Calculated results with some random noise added

Q: What does approximate r²SCAN give for hydrogen interstitial migration in monoclinic hafnium(IV) oxide [P21/c] (-1 charge state) (remark: The r2SCAN search in the smaller supercell gave a path whose top lies 0.5 eV above this path's highest saddle in that same cell)?
A: The E_mig within the (1 0 0) plane is 1.59 eV.

Q: What does approximate HSE06 give for Sn on Si's site next to interstitial H in α-quartz SiO2 [P3221]?
A: The donor level (0/+1) above E_v is 4.06 eV.

Q: What does approximate HSE06 give for the magnesium–niobium complex (Mg_{Zr}–Nb_{Zr}) in monoclinic zirconium(IV) oxide [P21/c] (remark: the host may rearrange around Mg_Zr–Nb_Zr(+1))?
A: The transition level (-1/+1) above E_v is 0.96 eV.

Q: What does approximate HSE06 give for the germanium–hafnium complex (Ge_{Al}–Hf_{Al}) in alpha-aluminum(III) oxide [R-3c]?
A: The double acceptor level (-2/-1) above E_v is 6.46 eV.

Q: What does approximate HSE06 give for S on O's site next to Sn on Ga's site in β-Ga2O3 [C2/m] (remark: S_O–Sn_Ga(+5) may not be converged; S_O(+4) may not be converged; the host may rearrange around S_O(+4))?
A: The pair binding energy (positive if bound) for S_{O}[+4] + Sn_{Ga}[+1] -> (S_{O}–Sn_{Ga})[+5] is -1.95 eV.

Q: What does approximate HSE06 give for S on C's site next to a vacancy of C in C [Fd-3m]?
A: The pair binding energy (positive if bound) for S_{C}[+1] + V_{C}[-1] -> (S_{C}–V_{C})[0] is 9.62 eV.

Task: estimate the approximate HSE06 result for Mn on Ga's site next to interstitial Ga in wurtzite GaN [P63mc] (remark: Mn_Ga–Ga_i(+1) has rearranged away from the named sites).
Answer: pair binding energy (positive if bound) for Mn_{Ga}[-1] + Ga_{i}[+2] -> (Mn_{Ga}–Ga_{i})[+1] 2.88 eV

Q: What does approximate HSE06 give for the titanium–vacancy complex (Ti_{Si}–V_{C}) in 4H-carborundum [P63mc]?
A: The pair binding energy (positive if bound) for neutral pair from neutral constituents is 1.32 eV.

Q: What does approximate HSE06 give for the magnesium–oxygen complex (Mg_{Zn}–O_{i}) in monoclinic InGaZnO4 (indium gallium zinc oxide) [P2/m] (long-range-ordered alloy)?
A: The pair binding energy (positive if bound) for E_F at the CBM is 0.21 eV.

Task: estimate the approximate HSE06 result for N on O's site next to a vacancy of Sc in cubic Sc2O3 [Ia-3].
Answer: donor level (0/+1) below E_c 3.13 eV

Q: What does approximate HSE06 give for the aluminum–nitrogen complex (Al_{Ge}–N_{O}) in rutile germanium(IV) oxide [P42/mnm]?
A: The pair binding energy (positive if bound) for neutral pair from neutral constituents is 0.49 eV.

Q: What does approximate HSE06 give for B on Si's site next to S on Si's site in diamond cubic Si [Fd-3m]?
A: The pair binding energy (positive if bound) for neutral pair from neutral constituents is 1.42 eV.

Q: What does approximate HSE06 give for La on Zr's site next to N on O's site in ZrSiO4 [I41/amd] (remark: La_Zr–N_O(+5) may not be converged; the host may rearrange around La_Zr–N_O(+5); N_O(+5) can rearrange into a lower defect; N_O(+5) may not be converged; the host may rearrange around N_O(+5))?
A: The pair binding energy (positive if bound) for E_F at the VBM is 1.25 eV.

Q: What does approximate HSE06 give for the lanthanum–silicon complex (La_{Hf}–Si_{Hf}) in monoclinic HfZrO4 (hafnium zirconate) [Pc] (long-range-ordered alloy) (remark: the host may rearrange around La_Hf–Si_Hf(+2); the host may rearrange around La_Hf(+2))?
A: The pair binding energy (positive if bound) for Fermi level at the host's own trapped hole's level is 0.81 eV.